Neither calculated nor measured, every value below is a machine-learned model's estimate of what the named method would find. Some random noise has been added.

According to estimated r²SCAN+rVV10, the work of adhesion (energy per area to part the interface into relaxed surfaces, leaving the impurity where the energy is lower) for Mg(0001) bonded to Ti₂N(111) with Al at an areal density of 6.2 nm^-2 in between (remark: this method has passed no lab check, and failed one on pairs that react) equals 1.77 J m⁻².
Density functional theory with estimated r²SCAN+rVV10 puts the interfacial work of separation (both surfaces relaxed, impurity retained by the one that binds it more strongly) for an overlayer of Ba(110) on MgO(001) with 4.7 Cl atoms per square nanometre at the buried interface (remark: this method failed a lab check: a work of adhesion's change between two substrates) at 0.4 J m⁻².
The entry for a film of In(101) on tungsten carbide-structured TaN(10-10) with F at 0.83 monolayer coverage at the interface (remark: this method has passed no lab check, and failed one on pairs that react) records the estimated r²SCAN+rVV10 relaxed work of separation (impurity left on the energetically preferred surface) as 1.1 J m⁻².
Entry for Ir(001) in contact with LiYF₄(112) across an interface containing 7.5e14 P atoms per square centimetre (remark: not checked against measurements): estimated r2SCAN meta-GGA relaxed work of separation (cost per unit area of detaching the film, with the impurity on the more favourable face) = about 0.1 J m⁻².
For the NiAl(110)/ThO₂(111) stack with a sheet density of 5.3e14 O atoms per cm² between the layers (remark: this method failed a lab check: a work of adhesion's change between two substrates), the relaxed interfacial work of separation at the estimated r²SCAN+rVV10 level of theory is about 1.3 J m⁻².
Using estimated r2SCAN meta-GGA, we find that the work of separation after relaxation for a film of TiAl(101) on polar orthorhombic hafnia-structured ZrO₂(210) with Mn at a dose of 7.8e14 cm^-2 at the interface (remark: not checked against measurements) is 1.6 J m⁻².
In estimated r2SCAN meta-GGA, the work of separation after relaxation associated with an overlayer of Pt(111) on baddeleyite-structured ZrO₂(001) with 2.8 atoms/nm² of Cl at the buried interface (remark: not checked against measurements) is about 0.2 J m⁻².
Estimated r²SCAN+rVV10 work of adhesion (energy per area to part the interface into relaxed surfaces, leaving the impurity where the energy is lower) for an overlayer of Tl(0001) on KBr(001) with 7.0e14 atoms/cm² of C at the buried interface (remark: this method failed a lab check: a work of adhesion's change between two substrates): 0.4 J m⁻².
The estimated r²SCAN+rVV10 data give the work of adhesion (energy per area to part the interface into relaxed surfaces, leaving the impurity where the energy is lower) for the Pb(111)/Ti-terminated Ti₅Si₃(10-11) boundary decorated with B at 1 monolayer coverage (remark: this method has passed no lab check, and failed one on pairs that react) as 0.9 J m⁻².
This section concerns La(111) on Ti-terminated TiB₂(0001) with 4.2 Zr atoms per square nanometre between them (remark: this method has passed no lab check, and failed one on pairs that react), whose work of separation (relaxed separated slabs minus the joined interface, per unit area, with the impurity on its preferred side) in estimated r²SCAN+rVV10 is 2.6 J m⁻².
Applied to the Mo(110)-on-Mo-terminated SrMoO₃(001) interface carrying O at a coverage of 0.44 ML (remark: not checked against measurements), estimated r2SCAN meta-GGA gives the work of adhesion (energy per area to part the interface into relaxed surfaces, leaving the impurity where the energy is lower) as 1.2 J m⁻².
Estimated r²SCAN+rVV10 relaxed work of adhesion for Pd₂Si(11-21) coated with Pt(001), with 7.5 atoms/nm² of Cr at the boundary (remark: this method has passed no lab check, and failed one on pairs that react): 3.6 J m⁻².
The estimated r²SCAN+rVV10 relaxed separation work (lower of the values for leaving the impurity on the film or on the substrate) for the AgMg(110)/ScB₂(10-11) interface after the addition of 2.4e14 Cl atoms per square centimetre (remark: this method has passed no lab check, and failed one on pairs that react) is 1.11 J m⁻².
